Surrogate-model predictions for known or invented materials.

formula, method, remark, result
"film of rhombohedral RbYS2(0001) on cubic GaP(111)A, fit 2", ML-r²SCAN+rVV10 with HSE06 band edges, -, VBO (RbYS2 − GaP) 1.30 eV
film of rhombohedral CaCO3(10-11) on λ-NdBO3(101), ML-r²SCAN+rVV10 with HSE06 band edges, 4f levels left out, VBO (CaCO3 − NdBO3) 0.00 eV
film of tetragonal Ca2ZnN2(001) on CaGeO3(100) [Pm-3m], ML-r²SCAN+rVV10 with HSE06 band edges, -, VBO (Ca2ZnN2 − CaGeO3) 2.07 eV
film of tetragonal XeF2(101) on cubic CdSe(110), ML-r²SCAN+rVV10 with HSE06 band edges, -, VBO (XeF2 − CdSe) -2.09 eV
film of tetragonal CuBSe2(103) on monoclinic AlNbO4(20-1), ML-r²SCAN+rVV10 with HSE06 band edges, -, VBO (CuBSe2 − AlNbO4) 2.07 eV
film of cubic CdS(110) on orthorhombic Cu2CdGeS4(010), ML-r²SCAN+rVV10 with HSE06 band edges, -, VBO (CdS − Cu2CdGeS4) -0.65 eV
Fd-3m Ca2Ta2O7(100) on Cmc21 Sr2Nb2O7(010), ML-r²SCAN+rVV10 with HSE06 band edges, -, VBO (Ca2Ta2O7 − Sr2Nb2O7) 1.82 eV
"Pbcn CaB2O4(101) on P-3m1 Nd2O2S(0001), fit 2", ML-r²SCAN+rVV10 with HSE06 band edges, 4f levels left out, VBO (CaB2O4 − Nd2O2S) -2.01 eV
film of trigonal BaMg2Bi2(0001) on orthorhombic Si2N2O(110), ML-r²SCAN+rVV10 with HSE06 band edges, -, VBO (BaMg2Bi2 − Si2N2O) 3.27 eV
film of rhombohedral B6P(0001) on cubic PbS(110), ML-r²SCAN+rVV10 with HSE06 band edges, -, VBO (B6P − PbS) -1.23 eV
Pmc21 AlGaN2(010) [wurtzite (10-10)] on F-43m ZnSe(110), ML-r²SCAN+rVV10 with HSE06 band edges, -, VBO (AlGaN2 − ZnSe) -1.13 eV
film of brownmillerite Ca2Al2O5(010) on pyrochlore Gd2Ti2O7(100), ML-r²SCAN+rVV10 with HSE06 band edges, 4f levels left out, VBO (Ca2Al2O5 − Gd2Ti2O7) 0.82 eV
Pm-3m Ca3SnO(110) on Ia-3 La2O3(110), ML-r²SCAN+rVV10 with HSE06 band edges, -, VBO (Ca3SnO − La2O3) 4.44 eV
film of trigonal Ho2O2Se(0001) on rhombohedral Al2O3(0001), ML-r²SCAN+rVV10 with HSE06 band edges, 4f levels left out, VBO (Ho2O2Se − Al2O3) 2.79 eV
film of rhombohedral AlF3(10-14) on orthorhombic CsPbBr3(010), ML-r²SCAN+rVV10 with HSE06 band edges, -, VBO (AlF3 − CsPbBr3) -6.07 eV
film of orthorhombic Ca2Ge(100) on chalcopyrite AgInTe2(110), ML-r²SCAN+rVV10 with HSE06 band edges, -, VBO (Ca2Ge − AgInTe2) 0.62 eV
film of tetragonal Cu2ZnSiTe4(110) on cubic ZrO2(111), ML-r²SCAN+rVV10 with HSE06 band edges, -, VBO (Cu2ZnSiTe4 − ZrO2) 3.41 eV
Pm-3m BaZrO3(110) on P-4m2 AlInAs2(001) [zincblende (100)], ML-r²SCAN+rVV10 with HSE06 band edges, -, VBO (BaZrO3 − AlInAs2) -3.15 eV
film of trigonal Si3N4(10-10) on rhombohedral AlF3(01-12), ML-r²SCAN+rVV10 with HSE06 band edges, -, VBO (Si3N4 − AlF3) 4.68 eV
film of orthorhombic inverse perovskite Sr3SiO(010) on orthorhombic Al2TiO5(011), ML-r²SCAN+rVV10 with HSE06 band edges, -, VBO (Sr3SiO − Al2TiO5) 4.29 eV
film of cubic ScN(100) on cubic RbI(110), ML-r²SCAN+rVV10 with HSE06 band edges, -, VBO (ScN − RbI) 2.18 eV
film of tetragonal MgF2(100) on α-Li2O(111), ML-r²SCAN+rVV10 with HSE06 band edges, -, VBO (MgF2 − Li2O) -5.76 eV
P-3m1 La2O3(0001) on R-3m Bi2Se3(0001), ML-r²SCAN+rVV10 with HSE06 band edges, -, VBO (La2O3 − Bi2Se3) -0.63 eV
P63/mmc MoS2(0001) on P42/mnm GeO2(101), ML-r²SCAN+rVV10 with HSE06 band edges, -, VBO (MoS2 − GeO2) 2.83 eV